* a-HfSiO4/CoSb interface: ML-r2SCAN (remark: a learned potential made the glass) unrelaxed work of separation 0.1 J/m²
* a-ZrO2/Hf3Sc interface: ML-r2SCAN (remark: a learned potential made the glass) unrelaxed work of separation 4.6 J/m²
* a-ZrO2/Nb3Sb interface, with 2 interfacial O atoms per nm²: ML-r2SCAN (remark: a learned potential made the glass) unrelaxed work of separation 2.6 J/m²
* a-HfO2/crystalline Pd interface, with 4.5 interfacial O atoms per nm²: ML-r2SCAN (remark: a learned potential made the glass) unrelaxed work of separation 1.9 J/m²
* a-HfSiO4/crystalline AlMo interface, with 4.5 interfacial O atoms per nm²: ML-r2SCAN (remark: a learned potential made the glass) unrelaxed work of separation 1.6 J/m²
* a-Al2O3/Ti3Sn interface: ML-r2SCAN (remark: a learned potential made the glass) unrelaxed work of separation 1.6 J/m²
* a-HfO2/Ba3W interface: ML-r2SCAN (remark: a learned potential made the glass) unrelaxed work of separation 2.5 J/m²
* a-Al2O3/crystalline Ta3YN4 interface, with 7 interfacial O atoms per nm²: ML-r2SCAN (remark: a learned potential made the glass) unrelaxed work of separation 3.8 J/m²